Throughout this document, values are a machine-learned model's estimates of what the named functional would produce, not calculations or measurements. Some random noise has been added.

For a complex of Se at a site normally held by Si and O occupying one Ge site at nearest-neighbour separation in SiGe, the neutral-pair binding energy expected from ML-estimated HSE06 is 2.2 eV.
In the case of one O atom in an interstitial position adjacent to one Al atom in place of a host Ge atom in germanium, the pair dissociation energy (energy needed to split the neutral pair into isolated neutral defects) from ML-estimated HSE06 is 1.14 eV.
The value we adopt for the ML-estimated HSE06 interstitial trapping energy of an interstitial Hf atom added to a complex of one vacancy and two As on adjoining lattice sites in Si (remark: all defects neutral) is about 2.8 eV.
The neutral-state binding energy obtained with ML-estimated HSE06 for silicon with an interstitial vanadium atom sitting right next to P on a host lattice site is 0.9 eV.
Question: For a vacancy with two Te and two Ga on neighbouring lattice sites in germanium, what is the overall cluster binding energy (all species neutral, positive when more stable than the fully separated parts) in ML-estimated HSE06? Answer: 5.7 eV.
The binding energy (drop in energy from two distant neutral defects to one neutral pair) for one C atom in an interstitial position paired with Ca substituting for Si at nearest-neighbour distance in silicon, according to ML-estimated HSE06, is about 2.85 eV.
Note on Sn on the Si sublattice as a nearest neighbour of substitutional W on the Si site in SiGe (F-43m): defect-pair binding energy (all species neutral, positive for attraction) with ML-estimated HSE06 is 0.04 eV.
